Values estimated by a neural network for real and hypothetical materials (not simulated directly)

Calculations on Pnma Ni2Si(100) on Pmc21 AlGaN2(010) [wurtzite (10-10)] with ML-r²SCAN+rVV10 with HSE06 band edges (remark: this method failed a lab check) yield an n-SBH of 2.14 eV.